These calculated values have been blurred a little, so none is exact

When the 1NN complex of In at a site normally held by Ga with a vacancy on the N sublattice in wurtzite GaN is calculated with approximate HSE06 (remark: at or just beyond a band edge in HSE06), the position of the 0/-1 level above the VBM is 3.68 eV.
We ran approximate HSE06 on Be on Al's site next to Hf on Al's site in wurtzite AlN (remark: at or just beyond a band edge in HSE06) and found that its thermodynamic charge transition level (-1/-2) from the valence band is 6.04 eV.
We ran approximate HSE06 on the nearest-neighbour configuration of Y on the Al sublattice and a single Y atom replacing Al in α-Al2O3 and found that its E(+1/0) − E_VBM is 0.47 eV.
When migration of interstitial Zr in HfO2 (Pca21) (polar orthorhombic, charge +4) is calculated with approximate r2SCAN (remark: r2SCAN's barrier changed by +0.48 eV from the smaller supercell to the larger, so it may not be converged in the cell's size), the migration barrier (along [0 0 1]) is 2.93 eV.